Estimates, from a fitted model

# ML-estimated energy gap [electron volts]; ML-estimated modulus of rigidity [gigapascals]; ML-estimated bulk modulus [GPa]
SnH₅CI₁.₂₆Br₁.₇₄N₂ = 1.98, 5.5, 10.3
SnS₁.₁Se₀.₉ (#164) = 1.64, 20.1, 31.5
Sr0.92Ca0.08SiN2 = 4.26, 55, 121
K₂NaBiF₆ = 4.63, 17.7, 33.6
IrSiTe = 0.96, 90, 147
In₀.₅₇Al₀.₄₃As = 1.40, 33.9, 67
Ge7Ga3Ag3Se20 = 2.15, 17.0, 33.4
SrBi₂O₄ = 3.06, 19.4, 26.5
K₀.₁₅B₀.₈₅N = 4.10, 47.9, 68
RbNi₂NbN₄ (#40) = 1.20, 40.8, 75
ZnH₂ = 4.64, 15.6, 23.2
PtSe1.8S0.2 = 0.88, 30.0, 52
BaAsSe₃ = 1.76, 13.8, 26.0
Dy₄Se₃S₄ = 1.57, 30.5, 66
LaFe₃S₆ = 0.49, 26.3, 58
Li₂Cu₀.₉₅₅Fe₀.₀₀₆Ga₀.₀₂₄O₂ = 2.12, 42.1, 85